orthorhombic MoTaB2 in Amm2
functional: ML-r2SCAN
σ_abs/V for a small spherical nanoparticle in water at λ = 700–1350 nm: 5.13 μm²/μm³

cubic Re2Dy2O7 in Fd-3m
functional: ML-r2SCAN
average sound speed v_avg: 3.60 km s⁻¹

tetragonal ZrZnCu2S4 in I-42m, temperature: 300 K
functional: ML-r2SCAN
wavenumber below which vibrational modes carry 50% of the heat current: 35.8 cm^-1

monoclinic V2ZnCaO7 in P21/c
functional: ML-r2SCAN
conduction-band polaron binding energy: 313 meV

hexagonal ZnNb2ZrB8 in P6/mmm
functional: ML-r2SCAN
B/G ratio: 1.37

TaFe3SnAt6Pt in F-43m
functional: ML-r2SCAN
maximum shear piezoelectric charge constant: 8.2 pC/N

YSmO2Te in P3m1
functional: ML-HSE06
remark: 4f levels left out
estimated direct band gap: 2.19 eV

MgHg2ZnS4 in I-42m
functional: ML-r²SCAN+rVV10
Young's modulus E: 51 GPa

rhombohedral MoS2(0001)/BaPdS2(110) interface
functional: ML-r²SCAN+rVV10
dipole-induced potential shift at the interface: 1.19 eV

cubic IrMnCoGe in F-43m
functional: ML-r2SCAN
R_min at the reflectivity dip: 39.5 %

orthorhombic PbNiSO6H2 in Cmc21
functional: ML-r²SCAN+rVV10
energy of the next same-spin conduction band above the lowest conduction band: 0.01 eV

tetragonal PtNi3Sr2Sb4 in P-4m2
functional: ML-r2SCAN
cohesive energy with SOC: 3.86 eV per atom

trigonal As9SBrF4 in P321
functional: ML-r²SCAN+rVV10 shifted to the HSE06 gap
long-wavelength refractive index: 2.50

tetragonal Ga2Ti2La(100) in P4/nmm
functional: ML-r2SCAN
isotropic surface stress f (tensile positive): 1.14 N/m

orthorhombic GePdSe8S5 in Pbam
functional: ML-r²SCAN+rVV10
estimated smallest direct gap including spin–orbit coupling (SOC): 1.12 eV

trigonal Mn4B7I in P-3m1
functional: ML-r2SCAN
density: 5.29 g/cm3

La3NiSiSe7 in P1
functional: ML-r2SCAN
θ_D: 245 K

Rb3Pt2 in Pnma
functional: ML-r2SCAN
cell volume per atom: 35.0 A^3/atom

monoclinic KMoS6P in P21/c
functional: ML-r2SCAN
B: 19 GPa

trigonal FrCeS2O8 in P-3
functional: ML-r2SCAN
E(lowest non-FM order) − E(FM): -1 meV per magnetic atom

ZnAl2Se4(100)/Mo(100) interface
functional: ML-r²SCAN+rVV10
shortest interatomic distance across the interface: 2.48 Å

orthorhombic Ni2Zn7 in Cmcm
functional: ML-r2SCAN
modulus of the electron spin polarization P(E_F): 3.5 %

monoclinic SnTeO5 in C2/c
functional: ML-r2SCAN
polaronic hole mass: 5.8 m_e

tetragonal PdRh2Sb in I4/mmm
functional: ML-r2SCAN
largest principal plasma frequency: 5.20 eV

tetragonal Ba2Pt2La in P4/nmm
functional: ML-r2SCAN
largest principal plasma frequency: 2.81 eV

orthorhombic BaIn2AgGeBiTe7 in P212121
functional: ML-r²SCAN+rVV10
estimated direct band gap: 1.02 eV

tetragonal ScGd2As2 in P4/mbm
functional: ML-r2SCAN
interband ε_2 at 1.25 eV: 14.3

monoclinic CdZn3I8O24 in C2
functional: ML-r2SCAN
magnitude of d_h: 21.69 pC/N

trigonal Rb3AmNb2O8 in P-3m1
functional: ML-r²SCAN shifted to the HSE06 gap
estimated E_onset − E_g: 0.203 eV

monoclinic Cu2Sr3Rb2Te2S10 in C2/m
functional: ML-r²SCAN+rVV10
E_ZPE: 30.0 meV/atom

tetragonal Zn9Al2Rh in I41/amd
functional: ML-r2SCAN
reflectance at 650 nm: 67.9 %

monoclinic MnZnLa2O6 in C2/m
functional: ML-r²SCAN + SOC
linear spin-splitting coefficient for holes: 0.0000 eV Å